A fitted model's guesses for real and hypothetical materials (not first-principles results).

ML-r²SCAN+rVV10 with HSE06 band edges run on In (101)/Bi2Te3 monolayer junction (remark: this method failed a lab check) finished: Schottky barrier height for electrons = -0.78 eV
ML-r²SCAN+rVV10 with HSE06 band edges run on Cr (110)/Sb2Te3 monolayer junction (remark: this method failed a lab check) finished: Schottky barrier height for electrons = -0.23 eV
ML-r²SCAN+rVV10 with HSE06 band edges run on monolayer GeS on 1T-TaSe2 (remark: this method failed a lab check) finished: Schottky barrier height for electrons = 1.81 eV
ML-r²SCAN+rVV10 with HSE06 band edges run on NbN (100)/PdSe2 monolayer junction (remark: this method failed a lab check) finished: Schottky barrier height for electrons = 0.85 eV
ML-r²SCAN+rVV10 with HSE06 band edges run on Cu (110)/TiS3 monolayer junction (remark: this method failed a lab check) finished: Schottky barrier height for electrons = 0.20 eV
ML-r²SCAN+rVV10 with HSE06 band edges run on Ag (111)/BiOI monolayer junction (remark: this method failed a lab check) finished: Schottky barrier height for electrons = -0.57 eV
ML-r²SCAN+rVV10 with HSE06 band edges run on monolayer MoSSe (S side down) on IrTe2 (remark: this method failed a lab check) finished: Schottky barrier height for electrons = 0.57 eV
ML-r²SCAN+rVV10 with HSE06 band edges run on Os (10-10)/phosphorene monolayer junction (remark: this method failed a lab check) finished: Schottky barrier height for electrons = 0.59 eV
ML-r²SCAN+rVV10 with HSE06 band edges run on As (01-12)/Sb2Te3 monolayer junction (remark: this method failed a lab check) finished: Schottky barrier height for electrons = -0.04 eV
ML-r²SCAN+rVV10 with HSE06 band edges run on Ni (111)/MoSe2 monolayer junction (remark: this method failed a lab check) finished: Schottky barrier height for electrons = 0.82 eV
ML-r²SCAN+rVV10 with HSE06 band edges run on 1T-TaS2/HfSe2 monolayer junction (remark: this method failed a lab check) finished: Schottky barrier height for electrons = 0.46 eV
ML-r²SCAN+rVV10 with HSE06 band edges run on Al (111)/MoSi2N4 monolayer junction (remark: this method failed a lab check) finished: Schottky barrier height for electrons = 0.24 eV